# Surrogate-model predictions for known or invented materials (not first-principles results)

crystal & symmetry & method & remark & result \\
\hline
Sr$_{3}$BN$_{3}$ & P4/mmm, tetragonal & ML-DFT (r2SCAN) & - & average linear thermal expansion coefficient at 300 K 13.2 10⁻⁶/K \\
Ga$_{0.5625}$Al$_{0.4375}$Sb–In$_{0.125}$Al$_{0.4375}$Ga$_{0.4375}$Sb heterointerface, strained to GaSb (001) & - & ML-HSE06 + SOC & this method failed a lab check & VBO (Al$_{0.4375}$Ga$_{0.5625}$Sb relative to In$_{0.125}$Al$_{0.4375}$Ga$_{0.4375}$Sb) -0.05 eV \\